Estimates for ideal, clean interfaces

cubic NaBr (100) covered by hexagonal Tm (10-10) by ML-estimated r2SCAN+rVV10 (remark: this method failed a lab check: work of separation) -> interfacial work of separation 0.5 J m⁻²